Machine-learning estimates, not calculations

cubic Pd₃Sn (111)/tetragonal Ti₅Si₄ (001) interface by estimated r2SCAN+rVV10 → interfacial work of separation 3.3 J/m2
tetragonal Pd₄Se (110)/rhombohedral CaPtF₆ (01-12) interface by estimated r2SCAN+rVV10 (remark: this method failed a lab check: work of separation) → interfacial work of separation 0.8 J/m2
tetragonal MnPt (001)/orthorhombic CuTe (001) interface by estimated r2SCAN+rVV10 → interfacial work of separation 1.7 J/m2
monoclinic MoO₂ (10-1)/trigonal GaPO₄ (0001) interface by estimated r2SCAN+rVV10 (remark: this method failed a lab check: work of separation) → interfacial work of separation 1.5 J/m2
cubic Nb₃Sn (100)/orthorhombic BaI₂ (100) interface by estimated r2SCAN+rVV10 (remark: this method failed a lab check: work of separation) → interfacial work of separation 0.9 J/m2
hexagonal RhTe (10-10)/tetragonal Bi₂OS₂ (001) interface by estimated r2SCAN+rVV10 (remark: this method failed a lab check: work of separation) → interfacial work of separation 0.3 J/m2
I4/mmm WSi2(001) on P63/mmc Ti2GaN(0001) by estimated r2SCAN+rVV10 → interfacial work of separation 4.8 J/m2
cubic Fe (111)/orthorhombic YGe (010) interface by estimated r2SCAN+rVV10 → interfacial work of separation 2.9 J/m2
orthorhombic ZrGe₂ (001)/rhombohedral RbErS₂ (10-14) interface by estimated r2SCAN+rVV10 (remark: this method failed a lab check: work of separation) → interfacial work of separation 0.7 J/m2
Fd-3m MgCu2(100) on P-6m2 MoP(10-10) by estimated r2SCAN+rVV10 → interfacial work of separation 2.7 J/m2
Zn (0001) coating on N-terminated Ti₃AlN (001) by estimated r2SCAN+rVV10 (remark: this method has passed no lab check, and failed one on pairs that react) → interfacial work of separation 1.9 J/m2
monoclinic HfS₃ (001)/orthorhombic SnS (100) interface by estimated r2SCAN+rVV10 → interfacial work of separation 0.3 J/m2
Pt (001) coating on CaTiO₃ (100) by estimated r2SCAN+rVV10 (remark: this method failed a lab check: a work of adhesion's change between two substrates) → interfacial work of separation 1.1 J/m2
cubic NdTe (100)/hexagonal MgB₂ (10-11) interface by estimated r2SCAN+rVV10 → interfacial work of separation 1.4 J/m2
Fd-3m HfW2(111) on Fm-3m Pd(100) by estimated r2SCAN+rVV10 → interfacial work of separation 5.8 J/m2
cubic LaPb₃ (111)/cubic Co (110) interface by estimated r2SCAN+rVV10 → interfacial work of separation 2.6 J/m2
cubic Cu₃Au (111)/cubic CaTe (100) interface by estimated r2SCAN+rVV10 (remark: this method failed a lab check: work of separation) → interfacial work of separation 1 J/m2
cubic Cu₃TaS₄ (110)/rhombohedral ZnPtF₆ (01-12) interface by estimated r2SCAN+rVV10 → interfacial work of separation 0.7 J/m2
cubic NdSe (100)/orthorhombic Ag₃PS₄ (100) interface by estimated r2SCAN+rVV10 (remark: this method failed a lab check: work of separation) → interfacial work of separation 1.2 J/m2
cubic TaC (100)/orthorhombic Na₂PtO₂ (010) interface by estimated r2SCAN+rVV10 (remark: this method failed a lab check: work of separation) → interfacial work of separation 1.5 J/m2
cubic Li₂Se (110)/tetragonal Cu₂CdGeTe₄ (001) interface by estimated r2SCAN+rVV10 → interfacial work of separation 0.5 J/m2
cubic Nb₃Au (100)/orthorhombic YScO₃ (100) interface by estimated r2SCAN+rVV10 (remark: this method failed a lab check: work of separation) → interfacial work of separation 2.2 J/m2
P4/mmm TaRu(110) on Fm-3m Pd(100) by estimated r2SCAN+rVV10 → interfacial work of separation 5.6 J/m2
cubic Fe (100)/TaN (11-20) (P-62m) interface by estimated r2SCAN+rVV10 → interfacial work of separation 3.3 J/m2